Surrogate-model predictions for real and hypothetical materials (not calculations)

- Mg<sub>4</sub>Pt<sub>3</sub>Ag (No. 166): ML-DFT-r2SCAN V/N 16.1 Å^3/atom
- IF (Cmc21): ML-r²SCAN+rVV10 V/N 26.3 Å^3/atom
- Hf<sub>2</sub>Ga<sub>2</sub>Sn (No. 127): ML-DFT-r2SCAN V/N 19.0 Å^3/atom
- CsCuSe<sub>6</sub>O<sub>2</sub>F<sub>7</sub> (No. 15): ML-r²SCAN+rVV10 V/N 19.0 Å^3/atom
- TiTa<sub>24</sub>W<sub>7</sub> (No. 69): ML-DFT-r2SCAN V/N 17.4 Å^3/atom
- Fr<sub>2</sub>KPaO<sub>4</sub> (No. 10): ML-DFT-r2SCAN V/N 22.0 Å^3/atom
- Li<sub>9</sub>CaSc<sub>3</sub>SnWO<sub>15</sub> (No. 2): ML-DFT-r2SCAN V/N 10.08 Å^3/atom
- TbMg<sub>2</sub>Cu<sub>4</sub>OF<sub>13</sub> (No. 2): ML-DFT-r2SCAN V/N 11.8 Å^3/atom
- ScIr<sub>4</sub>Zn<sub>11</sub> (No. 123): ML-DFT-PBEsol V/N 14.4 Å^3/atom
- Rb(CH3)2Te (C2/c): ML-r²SCAN+rVV10 V/N 14.9 Å^3/atom
- Ga<sub>2</sub>Au<sub>5</sub>Ge (No. 55): ML-DFT-r2SCAN V/N 18.0 Å^3/atom
- Ca<sub>2</sub>Ti<sub>3</sub>O<sub>8</sub> (No. 186): ML-DFT-r2SCAN V/N 12.6 Å^3/atom